Properties predicted by machine learning for real and hypothetical materials:

We ran ML-HSE06 with spin-orbit coupling where it matters, over all directions on LaSiAsP2 [Pna21] and found that its effective mass of electrons is 0.42 m0.

We ran ML-r2SCAN on YInAg4 [C2/m] and found that its predicted VBM–CBM gap is 0.00 eV.

When KBaSiO3(OH) [P21] is calculated with ML-r2SCAN, the hole effective mass mh* is 6.3 m0.

When Ra2LaCu2NbO8 [I4/mcm] is calculated with ML-r²SCAN+U, the enthalpy of formation is -2.61 eV atom⁻¹.

We ran ML-r2SCAN on a (102) slab of NbAlAs2 [P4/nmm] and found that its surface energy σ is 1.04 J m⁻².

When Zr on Ho's site in HoBi2O4At [P4/mmm] is calculated with ML-r²SCAN with HSE06 band edges (remark: further charges may be stable; 4f levels left out), the (0/−1) thermodynamic transition level above the valence band edge is 1.99 eV.

We ran ML-r2SCAN on the (023) surface of Zr4SiC3 [Cmcm] and found that its electron work function is 3.59 eV.

We ran ML-r²SCAN+rVV10 on a film of AlP(110) (F-43m) on BaSnO3(110) (Pm-3m) (remark: this method failed a lab check) and found that its ideal work of separation is 1.93 J m⁻².

When Fe on 4H-SiC(000-1) is calculated with ML-r²SCAN with HSE06 band edges (remark: this method failed a lab check), the Schottky barrier height for electrons is 1.25 eV.

We ran ML-r2SCAN on TeSeO4 [P42/m] and found that its εs is 14.7.

We ran ML-r2SCAN on Ti4La3Se [Pm-3m] and found that its αV/3 at 300 K is 11.5 ppm/K.

When the MgSc2S4(100) (Fd-3m)/Cu2O(110) (Pn-3m) interface, fit 2 is calculated with ML-r²SCAN+rVV10 with HSE06 band edges, the valence band step from the substrate to the film is -1.20 eV.